However they are worded, all statements below give machine-learned estimates of the named method's results, not calculations or measurements. Some random noise has been added.

The ML-estimated HSE06 value of the neutral-pair binding energy (positive when the pair is more stable than its separate neutral parts) for substitutional H on the N site and an extra Fe atom between lattice sites on neighbouring sites in cubic BN is 6.32 eV.
For a system consisting of a pair of adjacent defects in GaSb (F-43m) comprising interstitial Ru and As at a site normally held by Sb, the ML-estimated HSE06 neutral binding energy (referenced to the two isolated neutral defects, positive if pairing is favoured) is -0.1 eV.
ML-estimated HSE06 puts the pair dissociation energy (energy needed to split the neutral pair into isolated neutral defects) for AlAs (F-43m) with the Se-on-As substitution sitting right next to a single B interstitial at 0.76 eV.
This section concerns the Zn interstitial immediately neighbouring interstitial Ni in InGaAs2 (P-4m2), whose binding energy (drop in energy from two distant neutral defects to one neutral pair) in ML-estimated HSE06 is about 0.7 eV.
In the ML-estimated HSE06 description of P occupying one Sc site and one B atom in an interstitial position side by side in bixbyite Sc2O3, the neutral complex binding energy is 2.7 eV.
Estimated defect-pair binding energy for an extra H atom between lattice sites directly beside one Mo atom in an interstitial position in Y2O3 (remark: all defects neutral) (ML-estimated HSE06): about 2.2 eV.
For the pair stabilization energy (energy saved by combining two neutral defects into a neutral complex) for a pair of adjacent defects in BN (P63/mmc) comprising a single Mn interstitial and an interstitial Ti atom, the ML-estimated HSE06 value is 1.8 eV.
Note on the 1NN complex of an interstitial B atom with Ga occupying one Si site in 4H-SiC: binding energy (energy released when two neutral defects form a neutral pair) with ML-estimated HSE06 is 3.17 eV.
Based on ML-estimated HSE06, the pair binding strength (energy by which the neutral pair lies below its separate neutral constituents) for a single O atom replacing S adjacent to a single Al interstitial in zinc-blende ZnS is estimated at about 2.18 eV.
Applied to Br at a site normally held by S directly beside Hf occupying one W site in bulk 2H-WS2 (remark: all defects neutral), ML-estimated HSE06 gives the pairwise binding energy as 1.8 eV.
Applied to Si2N2O containing an extra Hf atom between lattice sites and substitutional Cr on the Si site as nearest neighbours, ML-estimated HSE06 gives the defect binding energy (pair and separate parts all uncharged, positive means bound) as about 5.9 eV.
Note on substitutional W on the Zn site directly beside a single Hf interstitial in zinc-blende ZnSe: binding energy (drop in energy from two distant neutral defects to one neutral pair) with ML-estimated HSE06 is 2.0 eV.
ML-estimated HSE06 | a complex of the Ca_Ti substitutional defect and a single Ru atom replacing Ti at nearest-neighbour separation in TiO2 (I41/amd) (remark: all defects neutral) | pair binding energy | 0.94 eV
Within the ML-estimated HSE06 approximation, the defect-pair binding energy for one Br atom in place of a host As atom and Cl occupying one As site in adjacent positions in the zinc-blende BAs lattice (remark: all defects neutral) takes the value 0.8 eV.
For a complex of a single F interstitial and the Cu_Zn substitutional defect at nearest-neighbour separation in ZnS (F-43m), the ML-estimated HSE06 neutral binding energy (referenced to the two isolated neutral defects, positive if pairing is favoured) is 0.8 eV.
Next is tetragonal SrTiO3 with Ag at an interstitial site sitting right next to the Au_i defect, where ML-estimated HSE06 puts the binding energy (neutral pair relative to its separate neutral parts, positive if bound) at 1.73 eV.
Q: What is the ML-estimated HSE06 neutral complex binding energy for an added Au atom on top of the layer with an extra Pd atom on the monolayer as its nearest neighbour in monolayer MoTe2? A: 2.18 eV.
With exchange and correlation described by ML-estimated HSE06, the pair stabilization energy (energy saved by combining two neutral defects into a neutral complex) for a complex of the vanadium interstitial and substitutional Ti on the La site at nearest-neighbour separation in hexagonal La2O3 is 2.21 eV.
